non-crystalline Ti₀.₄₂Nb₀.₃₃Ga₀.₁₈Zr₀.₀₇O₂.₀₇₅; ML-r²SCAN+rVV10 (remark: a learned potential made the glass); energy of formation: -3.0 eV atom⁻¹
Ba3Mn2TaO9 in P-3m1; ML-r²SCAN+U; ħω_p: 1.2 eV
NaSrCaGeN3 in C2/c; ML-r2SCAN; compression modulus: 82 GPa
Ba₇O₄₈PbTe₁₆ in C2/m, monoclinic; ML-r²SCAN+U; estimated electronic band gap: 2.6 eV
non-crystalline HfTiOxNy (Hf:Ti = 58:42, O:N = 83:17); ML-r²SCAN+rVV10 (remark: a learned potential made the glass); material density: 7.5 g/cm^3
Pb₂RuS₆ in P4₂/mnm, tetragonal; ML-r2SCAN; E_f: -0.2 eV atom⁻¹
Pb(100)–single-layer MoSSe (S side down) interface; ML-r²SCAN+rVV10 with HSE06 band edges (remark: this method failed a lab check); n-SBH: 0.3 eV
Be₅Se₄Si₂ in P-3m1, trigonal; ML-r2SCAN; intrinsic resistivity at 300 K: 33 uOhm cm